Surrogate-model predictions

ML-r²SCAN+rVV10 gives Sr3SiO(001) with a PtS(101) overlayer a work of separation of 1.87 J/m².
ML-r²SCAN+rVV10 predicts that cubic BN(110) with a Cu2SiS3(010) overlayer has a work of separation of 1.04 J/m².
ML-r²SCAN+rVV10 gives Cu2CdGeTe4(110) with a Ta2N(11-2-1) overlayer (remark: this method failed a lab check: work of separation) a work of separation of 1.89 J/m².
ML-r²SCAN+rVV10 gives I4/mcm CuAl2(101) on Pm-3m TaIr3(100) a work of separation of 5.03 J/m².
ML-r²SCAN+rVV10 predicts that PtCoO2(11-20) with a RhSi(100) overlayer has a work of separation of 2.4 J/m².
ML-r²SCAN+rVV10 predicts that SrO(100) with a CoGe2(111) overlayer (remark: this method failed a lab check: work of separation) has a work of separation of 0.86 J/m².
ML-r²SCAN+rVV10 predicts that Re(10-10) with an AuSn(10-11) overlayer has a work of separation of 2.82 J/m².
ML-r²SCAN+rVV10 gives P4/mmm CuAu(001) on Im-3m Li(100) a work of separation of 2.42 J/m².
ML-r²SCAN+rVV10 gives Fdd2 Y3Ge5(010) on I4/mcm Co2B(110) a work of separation of 3.69 J/m².
ML-r²SCAN+rVV10 gives ScAl3C3(0001) with a TaB2(10-11) overlayer (remark: this method failed a lab check: work of separation) a work of separation of 1.6 J/m².
ML-r²SCAN+rVV10 gives ZrAl3(001) with an Ag2F(10-10) overlayer a work of separation of 2.99 J/m².
ML-r²SCAN+rVV10 predicts that CaPtO3(001) with a MgB2(10-10) overlayer (remark: this method failed a lab check: work of separation) has a work of separation of 2.26 J/m².